These calculated values have been blurred a little, so none is exact

approximate HSE06 gives W on Hf's site next to Zr on Hf's site in monoclinic HfO2 [P21/c] a binding energy for neutral pair from neutral constituents (isolated defects minus complex) of 0.53 eV.
approximate HSE06 gives gallium-site calcium next to gallium-site iron in monoclinic gallium(III) oxide a binding energy for neutral pair from neutral constituents (isolated defects minus complex) of 0.33 eV.